Estimated by a model fitted to DFT

At the estimated r2SCAN+rVV10 level, YGe3(010) on a NiSb2(110) substrate shows a work of separation of 2.48 J/m².
At the estimated r2SCAN+rVV10 level, an Ir(111)/VSi2(0001) stack (remark: this method has passed no lab check, and failed one on pairs that react) shows a work of separation of 5 J/m².
At the estimated r2SCAN+rVV10 level, Tl2PtCl6(100) on a GaPO4(10-12) substrate shows a work of separation of 0.26 J/m².
At the estimated r2SCAN+rVV10 level, hexagonal CdS(10-10) on a BaS3(101) substrate shows a work of separation of 0.57 J/m².
According to estimated r2SCAN+rVV10, bcc W(100) on a RbAlF4(111) substrate (remark: this method failed a lab check: work of separation) has a work of separation of 0.91 J/m².
At the estimated r2SCAN+rVV10 level, VNi3(001) on a MgGeP2(001) substrate (remark: this method failed a lab check: work of separation) shows a work of separation of 3.48 J/m².
At the estimated r2SCAN+rVV10 level, Co2B(101) on a Ba2NF(01-12) substrate (remark: this method failed a lab check: work of separation) shows a work of separation of 0.8 J/m².
At the estimated r2SCAN+rVV10 level, a Ca(001)/corundum-structured Ga2O3(0001) stack (remark: this method failed a lab check: a work of adhesion's change between two substrates) shows a work of separation of 2.65 J/m².
According to estimated r2SCAN+rVV10, Pm-3n Mo3Si(100) on P-43m Cu3NbS4(100) (remark: this method failed a lab check: work of separation) has a work of separation of 1.96 J/m².
At the estimated r2SCAN+rVV10 level, Ta(110) on YPO4(100) (zircon structure) (remark: this method failed a lab check: a work of adhesion's change between two substrates) shows a work of separation of 1.22 J/m².
At the estimated r2SCAN+rVV10 level, TiAl(101) on a Ta3N5(001) substrate (remark: this method failed a lab check: work of separation) shows a work of separation of 3.12 J/m².
At the estimated r2SCAN+rVV10 level, TiSi2(010) [Cmcm] on a MnTiO3(10-14) substrate (remark: this method failed a lab check: work of separation) shows a work of separation of 1.8 J/m².
At the estimated r2SCAN+rVV10 level, MoO3(100) on a SmSF(001) substrate shows a work of separation of 0.62 J/m².
At the estimated r2SCAN+rVV10 level, NdMg2(111) on a BP(111)A substrate (remark: this method failed a lab check: work of separation) shows a work of separation of 3.01 J/m².
At the estimated r2SCAN+rVV10 level, YB12(110) on a LaRh2(110) substrate shows a work of separation of 3.93 J/m².
According to estimated r2SCAN+rVV10, RbAlF4(001) on a BaGeF6(10-10) substrate has a work of separation of 0.15 J/m².
At the estimated r2SCAN+rVV10 level, YB4(100) on a Mg(0001) substrate shows a work of separation of 1.78 J/m².
According to estimated r2SCAN+rVV10, YH2(111) on a V2B3(010) substrate has a work of separation of 2.73 J/m².
According to estimated r2SCAN+rVV10, an Al(001)/layered boron nitride-structured BN(0001) stack (remark: this method failed its lab check) has a work of separation of 0.3 J/m².
According to estimated r2SCAN+rVV10, R-3m Bi(0001) on Pm-3m YPd3(111) has a work of separation of 1.4 J/m².
At the estimated r2SCAN+rVV10 level, TiSe2(0001) on a TiC(100) substrate shows a work of separation of 0.68 J/m².
At the estimated r2SCAN+rVV10 level, CuInSe2(103) on an AgAlSe2(103) substrate shows a work of separation of 1.19 J/m².
At the estimated r2SCAN+rVV10 level, Pnma Cr3C2(100) on P-3m1 La2O2S(01-11) (remark: this method failed a lab check: work of separation) shows a work of separation of 1.83 J/m².
According to estimated r2SCAN+rVV10, CaAg(010) on a FeCo(110) substrate has a work of separation of 2.26 J/m².